Estimates for ideal, clean interfaces

R3m MoS2(0001) on C2/c BiO2(100) by ML-r2SCAN+rVV10 → separation work 0.2 J m⁻²
Cmcm ScSi(001) on Pm-3m HfRu(110) by ML-r2SCAN+rVV10 → separation work 3.1 J m⁻²
film of cubic VIr3(111) on orthorhombic CaSc2O4(100) by ML-r2SCAN+rVV10 (remark: this method failed a lab check: work of separation) → separation work 0.9 J m⁻²
film of hexagonal WC(10-10) on cubic BaNbO3(110) by ML-r2SCAN+rVV10 → separation work 2.6 J m⁻²
film of cubic Ag(110) on tetragonal TaO2(100) by ML-r2SCAN+rVV10 → separation work 0.6 J m⁻²
film of orthorhombic CaAg(001) on orthorhombic Rb2PtS2(011) by ML-r2SCAN+rVV10 (remark: this method failed a lab check: work of separation) → separation work 0.6 J m⁻²
film of cubic Rb2TeCl6(100) on hexagonal GaN(10-10) by ML-r2SCAN+rVV10 → separation work 0.5 J m⁻²
film of trigonal Co2AlSi2(01-11) on tetragonal TiAl3(112) by ML-r2SCAN+rVV10 → separation work 2.9 J m⁻²
film of cubic CuS2(100) on cubic YSe(100) by ML-r2SCAN+rVV10 → separation work 2 J m⁻²
film of cubic Na2O(110) on cubic CdTe(110) by ML-r2SCAN+rVV10 → separation work 0.5 J m⁻²
film of tetragonal LiOH(001) on orthorhombic Sr2SnS4(100) by ML-r2SCAN+rVV10 → separation work 0.4 J m⁻²
film of cubic Al(100) on hexagonal WS2(0001) by ML-r2SCAN+rVV10 (remark: this method failed a lab check: work of separation) → separation work 0.4 J m⁻²
P6/mmm VB2(10-11) on Pnma ZrPtGe(001) by ML-r2SCAN+rVV10 → separation work 3 J m⁻²
Fd-3m SrPd2(111) on I4/mmm TiGa3(101) by ML-r2SCAN+rVV10 → separation work 2.3 J m⁻²
film of tetragonal Pd4S(001) on tetragonal TiAl(110) by ML-r2SCAN+rVV10 → separation work 4.3 J m⁻²
film of tetragonal Ir3Si(110) on cubic LaMg(110) by ML-r2SCAN+rVV10 → separation work 4.2 J m⁻²